At the ML-r²SCAN+rVV10 level, amorphous Se25Sn40Te35 (remark: a learned potential made the glass) shows a mass density ρm of 5.70 g/cm3.

At the ML-r²SCAN+rVV10 level, amorphous Zr0.31Hf0.3Si0.21Ga0.18O1.91 (remark: a learned potential made the glass) shows a mass density ρm of 5.94 g/cm3.

At the ML-r²SCAN+rVV10 level, amorphous Ge37Ti32Ga23Ta8 oxide (remark: a learned potential made the glass) shows a mass density ρm of 4.49 g/cm3.

At the ML-r²SCAN level, amorphous Co74P19Y7 (remark: a learned potential made the glass) shows a mass density ρm of 7.62 g/cm3.

At the ML-r²SCAN level, amorphous Ca14Fe73Ta13 (remark: a learned potential made the glass) shows a mass density ρm of 7.44 g/cm3.

At the ML-r²SCAN+rVV10 level, amorphous Ta0.84Ba0.08Ti0.08O2.34 (remark: a learned potential made the glass) shows a mass density ρm of 7.18 g/cm3.

According to ML-r²SCAN+rVV10, amorphous Sb9Te91 (remark: a learned potential made the glass) has a mass density ρm of 5.83 g/cm3.

According to ML-r²SCAN+rVV10, amorphous Si0.51Hf0.31La0.18O1.91 (remark: a learned potential made the glass) has a mass density ρm of 5.16 g/cm3.